Estimated by a model fitted to DFT

estimated HSE06 predicts that interstitial Cu next to a single W atom replacing Si in silicon has a binding energy (positive if they attract) (W_Si(0) + Cu_i(+1) → W_Si–Cu_i(+1)) of 0.63 eV.
estimated HSE06 predicts that the S_O substitutional defect paired with the Sn vacancy at nearest-neighbour distance in rutile SnO2 (remark: shallow levels aren't counted) has a ε(+4/+3) measured down from the conduction band edge of 1.79 eV.
ML-estimated HSE06 predicts that the first-neighbour pair formed by Fe substituting for In and Zn occupying one In site in crystalline InGaZnO4, with Ga and Zn ordered in rows has an energy lowering upon pairing, Fe_In(+1) + Zn_In(0) → Fe_In–Zn_In(+1) of 0.34 eV.
estimated HSE06 gives B on the Ca site paired with a Ca vacancy, q = -1 in CaF2 (fluorite-type) an energy barrier for diffusion (excluding formation) of 1.62 eV.
ML-HSE06 gives Zn on the B sublattice immediately neighbouring the Ga-on-B substitution in bulk hexagonal BN (remark: shallow levels aren't counted) a thermodynamic 0/-1 level above the valence band of 1.89 eV.
estimated r2SCAN predicts that Lu on Ni moving with a neighbouring V_Ni in NiSi2 [Fm-3m] (fluorite-type) has a diffusion barrier of 3.46 eV.
estimated HSE06 gives H on C's site next to interstitial N in 4H-SiC [P63mc] (remark: shallow levels aren't counted) a ε(+1/0) − E_V of 1.25 eV.
ML-HSE06 predicts that the Ta_Hf-Mn_i complex in polar orthorhombic HfO2 has an energy gain upon Ta_Hf(+1) + Mn_i(+1) → Ta_Hf–Mn_i(+2) of 0.18 eV.
estimated HSE06 gives the Br_O-C_O pair in bixbyite In2O3 [Ia-3] (remark: shallow levels aren't counted) a thermodynamic +7/+5 level above the valence band of 1.02 eV.
ML-predicted HSE06 gives one F atom in an interstitial position and substitutional P on the O site side by side in anatase TiO2 (remark: shallow levels aren't counted) a transition level above valence band (+6/+4) of 1.79 eV.
ML-predicted HSE06 gives a nearest-neighbor pair of a Fe interstitial and Sn replacing a C atom in C [Fd-3m] a binding energy (Fermi level at the valence band's top) of 0.79 eV.
surrogate HSE06 gives the In_Zn-Nb_Zn complex in zinc-blende ZnS a binding energy (positive if they attract) (between neutral defects) of 0.7 eV.
ML-estimated r2SCAN gives Be interstitial in the +2 charge state in YOF (rhombohedral) a long-range migration barrier of 1.09 eV.
estimated HSE06 predicts that the nearest-neighbour pair of the Ge-on-Ga substitution and Ge at a site normally held by Ga in ZB GaAs has a binding energy with the Fermi level at the conduction band's bottom of -0.29 eV.
ML-predicted r2SCAN gives chromium migration by the interstitial mechanism in SnO [P4/nmm] (tetragonal, charge +2) a diffusion barrier of 0.73 eV.
ML-estimated HSE06 gives a complex of C on the O site and a N atom occupying an O site in quartz-type GeO2 (remark: shallow levels aren't counted) a transition level above valence band (+1/0) of 3.5 eV.
surrogate HSE06 gives a nearest-neighbor pair of an oxygen atom at an interstitial site and yttrium substituting for boron in zinc-blende BAs a complex binding energy for total charge 0 of 0.46 eV.
ML-estimated HSE06 predicts that a complex of substitutional C on the Be sublattice and substitutional C on the O sublattice in bromellite (BeO) (remark: shallow levels aren't counted) has a -2/-4 ionization level above the VBM of 8.83 eV.
ML-estimated HSE06 predicts that substitutional Se on the Ge site paired with one Cl atom in an interstitial position at nearest-neighbour distance in diamond-cubic Ge [Fd-3m] has a binding energy of the neutral pair of 1.09 eV.
estimated HSE06 gives Se substituting for O paired with a Si_Ti substitution in tetragonal SrTiO3 a fixed-charge binding energy for Se_O(+6) + Si_Ti(0) + h⁺ → Se_O–Si_Ti(+7) of 0.87 eV.
ML-r2SCAN predicts that Sb migration by the interstitial mechanism in AlAs [F-43m] (zinc-blende, charge +1) has an activation energy for migration of 0.97 eV.
ML-predicted HSE06 predicts that Ge on Zr's site next to Si on Zr's site in monoclinic ZrO2 [P21/c] has a complex binding energy with E_F at mid-gap of 0.61 eV.
ML-HSE06 gives the Zn_Sc-Li_i pair in cubic Sc2O3 [Ia-3] a binding energy (positive if they attract) (Zn_Sc(-1) + Li_i(+1) → Zn_Sc–Li_i(0)) of 0.83 eV.
ML-estimated HSE06 gives C replacing an O atom paired with Mo substituting for Al in θ-Al2O3 [C2/m] (remark: shallow levels aren't counted) a transition level above valence band (-1/-2) of 5.76 eV.